| formula | space group | case | functional | remark | result |
|---|---|---|---|---|---|
| Ba0.5Sr0.5Ti0.5Ge0.5O3/LaAl0.75Y0.25O3 on Ba0.5Pb0.5TiO3(001) | - | - | an ML model of a dielectric-dependent hybrid + SOC | this method failed a lab check | conduction band discontinuity ΔE_c (positive if higher in LaAl0.75Y0.25O3) 1.7 eV |
| (La,Yb)O_x-inserted amorphous SiO2/HfO2 (inserted cations: 75% La, 25% Yb) | - | - | ML-r2SCAN | a learned potential made the glass; this method failed a lab check; the HfO2 is largely crystalline | V_th shift -0.56 V |
| Cs2Li3GaS4 (100) surface | Ibam | from the bulk band edges | ML-HSE06 | - | ionization potential 5.2 eV |
| amorphous 77Al2O3–12.4SiO2–10.6ZrO2 (mol%) | - | - | ML-r2SCAN | a learned potential made the glass | ε_s 9 |
| AlAs0.3125Sb0.6875/In0.25Al0.0625Ga0.6875As on InP(110) | - | - | ML-HSE06 + SOC | this method failed a lab check | conduction band discontinuity ΔE_c (positive if higher in In0.25Al0.0625Ga0.6875As) -0.7 eV |
| amorphous Sb23Ge6Se71 | - | - | ML-r²SCAN+rVV10 | a learned potential made the glass | modulus of elasticity in tension 18 GPa |
| Sr3Zn3Ge9Pd4Pt5 | I4mm | - | ML-r2SCAN | - | electrical resistivity at 300 K 37 uOhm cm |
| VSi2 on CdTe(001) | - | - | ML-r²SCAN with HSE06 band edges | this method failed a lab check | E_c − E_F at the interface 0.4 eV |
| K2Pd3Ni4 | Fmmm | - | ML-HSE06 | - | estimated bandgap 0.0 eV |
| rhombohedral LaCuO2(11-20)/monoclinic Ag2SiS3(001) interface | - | - | ML-r²SCAN+rVV10 with HSE06 band edges | - | valence band discontinuity ΔE_v (positive if higher in LaCuO2) 0.1 eV |
| CsDySe2 (11-26) surface | R-3m | from the bulk band edges | ML-r²SCAN+rVV10 | 4f levels left out | ionization potential 4.4 eV |
| Tl2TaF7 | C2/c | - | ML-r2SCAN | - | heat of formation -3.0 eV atom⁻¹ |
| GeTa4O8 | F-43m | - | ML-r2SCAN | - | shear modulus G 64 GPa |
| amorphous Si82Sc18 oxynitride with 16% N | - | - | ML-HSE06 | a learned potential made the glass | estimated bandgap with tail states 4.7 eV |
| Ti3AsSe2 (10-2) surface | C2/c | - | ML-r2SCAN | - | surface energy 0.7 J/m² |
| Sr2YFeO5 | P21/c | - | ML-r²SCAN+U | without LO-TO splitting | highest optical phonon frequency at Γ 718 cm-1 |